Estimates for ideal, clean interfaces

We ran estimated r2SCAN+rVV10 on ZrH₂(101)/NdCd(110) and found that its work of separation (WoS) is 1.85 J/m^2. We ran estimated r2SCAN+rVV10 on Li(110)/BaSiO₃(001) (remark: this method failed a lab check: work of separation) and found that its work of separation (WoS) is 0.67 J/m^2. When Ta₂Ni(110)/AlAsO₄(0001) is calculated with estimated r2SCAN+rVV10 (remark: this method failed a lab check: work of separation), the work of separation (WoS) is 3.76 J/m^2. When TiSi₂(001) (C49 structure) covered by La(001) is calculated with estimated r2SCAN+rVV10 (remark: this method has passed no lab check, and failed one on pairs that react), the interfacial cleavage energy is 2.39 J/m^2. When Nb₅Te₄(110)/Mo(110) is calculated with estimated r2SCAN+rVV10, the work of separation (WoS) is 2.21 J/m^2. When β-Co(111)/CdSnAs₂(110) is calculated with estimated r2SCAN+rVV10 (remark: this method failed a lab check: work of separation), the work of separation (WoS) is 2.07 J/m^2. When Im-3m Li(110) on F-43m InAs(110) is calculated with estimated r2SCAN+rVV10 (remark: this method failed a lab check: work of separation), the work of separation (WoS) is 1.57 J/m^2. When P63/mmc Ti2GaN(0001) on Pnma YF3(010) is calculated with estimated r2SCAN+rVV10 (remark: this method failed a lab check: work of separation), the work of separation (WoS) is 1 J/m^2. When Ru₂Si(010)/triclinic HfZrO₄(001) [baddeleyite (001)] is calculated with estimated r2SCAN+rVV10 (remark: this method failed a lab check: work of separation), the work of separation (WoS) is 1.7 J/m^2. When AuI(001)/Te(101̄0) is calculated with estimated r2SCAN+rVV10, the work of separation (WoS) is 0.21 J/m^2. We ran estimated r2SCAN+rVV10 on Ta₃B₂(111)/AuSn(101̄0) and found that its work of separation (WoS) is 3.09 J/m^2. When HoAs(100)/Hf₂Ge(211) is calculated with estimated r2SCAN+rVV10, the work of separation (WoS) is 1.83 J/m^2. When LaZn(111)/WN(101̄0) is calculated with estimated r2SCAN+rVV10, the work of separation (WoS) is 2.26 J/m^2. We ran estimated r2SCAN+rVV10 on CuMnAs(100)/NiB(110) and found that its work of separation (WoS) is 2.84 J/m^2. When V₃Ge(100)/Pt(111) is calculated with estimated r2SCAN+rVV10, the work of separation (WoS) is 4.87 J/m^2. We ran estimated r2SCAN+rVV10 on Pnma Cr3C2(100) on Im-3m Fe(100) and found that its work of separation (WoS) is 5.05 J/m^2. We ran estimated r2SCAN+rVV10 on Fm-3m NdSe(100) on Pm-3m YPd3(100) and found that its work of separation (WoS) is 2.62 J/m^2. When AgScSe₂(0001)/SrMoO₄(112) is calculated with estimated r2SCAN+rVV10, the work of separation (WoS) is 0.52 J/m^2. When LaGa₂(101̄2)/Mn₅Ge₃(101̄0) is calculated with estimated r2SCAN+rVV10, the work of separation (WoS) is 2.08 J/m^2. We ran estimated r2SCAN+rVV10 on Nb₂Se(100)/AlInAs₂(100) [zincblende (110)] (remark: this method failed a lab check: work of separation) and found that its work of separation (WoS) is 1.03 J/m^2. We ran estimated r2SCAN+rVV10 on Cu₂GeSe₃(010)/cubic GaN(110) and found that its work of separation (WoS) is 1.03 J/m^2. We ran estimated r2SCAN+rVV10 on Cu(111)/Nb₄O₅(100) and found that its work of separation (WoS) is 2.8 J/m^2. When Ir(110)/Bi₂SiO₅(110) is calculated with estimated r2SCAN+rVV10 (remark: this method failed a lab check: work of separation), the work of separation (WoS) is 1.66 J/m^2. When P4132 Ta3Al2C(100) on I4/mmm Ca4As2O(001) is calculated with estimated r2SCAN+rVV10 (remark: this method failed a lab check: work of separation), the work of separation (WoS) is 1.58 J/m^2.